| formula | space group | case | theory | remark | formation energy ΔEf with the Fermi level at the center of the bandgap [eV] |
|---|---|---|---|---|---|
| AgLiHgGeS4 | I-4 | V on Li's site, in the growth that favours it most | ML-r2SCAN with HSE06 band edges | further charges may be stable | 0.95 |
| Ca5SeTe4 | P63/mcm | Se vacancy, in the growth that favours it most | ML-r2SCAN with HSE06 band edges | further charges may be stable | -0.24 |